compound & space group & functional & remark & highest zone-center phonon frequency [cm-1] \\
\hline
ScGa2Pd2N (scandium gallium palladium nitride) & P4/mmm & ML-r2SCAN & without LO-TO splitting & 581 \\
CuBO2 & I-42d & ML-r2SCAN & without LO-TO splitting & 940 \\
Zn3As2Sb & P-62m & ML-r²SCAN+rVV10 & without LO-TO splitting & 230 \\
CoSnP2O8 & P21/m & ML-r²SCAN+U+rVV10 & without LO-TO splitting & 1228 \\
Cr2MgSe2S2 & F-43m & ML-r2SCAN & without LO-TO splitting & 356 \\
ordered Sr0.5Ca0.5F2 & Cmc21 & ML-r²SCAN+rVV10 & without LO-TO splitting & 456 \\
Ca(OTf)2 & R-3 & ML-r²SCAN+rVV10 & without LO-TO splitting & 1270 \\
Na6CoS4 (sodium cobalt sulfide) & Pnna & ML-r2SCAN & without LO-TO splitting & 318 \\
Nb2MoO6 (niobium molybdenum oxide) & F-43m & ML-HSE06 & without LO-TO splitting & 799 \\
VW5S14 (vanadium tungsten sulfide) & P4mm & ML-r²SCAN+rVV10 & without LO-TO splitting & 487 \\
V2Tl3PaS6O3 & P4/mmm & ML-HSEsol & without LO-TO splitting & 905 \\
CaMgNb4O12 (calcium magnesium niobium oxide) & Pnnm & ML-r²SCANh & without LO-TO splitting & 928 \\
Cl2Be3 & Pnma & ML-r²SCAN+rVV10 & without LO-TO splitting & 949 \\
Sr3Fe2O6 & R-3c & ML-r2SCAN & without LO-TO splitting & 628 \\
Ag2AuBeF6 & C2/m & ML-r2SCAN & without LO-TO splitting & 761 \\
Cu2Mn3Se4 (copper manganese selenide) & Pna21 & ML-r²SCAN+rVV10 & without LO-TO splitting & 242 \\